Neural-network predictions for known or invented materials (not simulated directly).

ML-DFT-HSE06 run on a-Si0.61Sc0.25Y0.14O1.038N0.511 (remark: a learned potential made the glass) finished: predicted gap with tail states = 4.34 eV
ML-DFT-HSE06 run on amorphous Si62Ti21Al17 oxynitride with 40% N (remark: a learned potential made the glass) finished: predicted gap with tail states = 3.02 eV
ML-DFT-r2SCAN run on amorphous Si67Y33 oxynitride with 17% N (remark: a learned potential made the glass) finished: predicted gap with tail states = 3.87 eV
ML-DFT-HSE06 run on a-Ge32Si13Te25Se30 (remark: a learned potential made the glass) finished: predicted gap without tail states = 1.71 eV
ML-r2SCAN+D3 run on a-As36Te64 (remark: a learned potential made the glass) finished: predicted gap without tail states = 0.95 eV
ML-r2SCAN+D3 run on a-Ge5Si19Se68S8 (remark: a learned potential made the glass) finished: predicted gap without tail states = 2.00 eV
ML-DFT-HSE06 run on a-As14Sb30Te49S7 (remark: a learned potential made the glass) finished: predicted gap without tail states = 1.30 eV
ML-DFT-HSE06 run on a-As18Te69S13 (remark: a learned potential made the glass) finished: predicted gap without tail states = 1.31 eV
ML-DFT-HSE06 run on amorphous 57.7SiO2·22.7La2O3·19.6SrO (remark: a learned potential made the glass) finished: predicted gap with tail states = 5.60 eV
ML-DFT-r2SCAN run on amorphous As73Ta18Mg9 oxynitride with 30% N (remark: a learned potential made the glass) finished: predicted gap with tail states = 2.38 eV
ML-r2SCAN+D3 run on a-Sb9Te28Se63 (remark: a learned potential made the glass) finished: predicted gap without tail states = 1.07 eV
ML-DFT-r2SCAN run on a-Si0.64Sc0.22La0.14O1.392N0.285 (remark: a learned potential made the glass) finished: predicted gap with tail states = 3.51 eV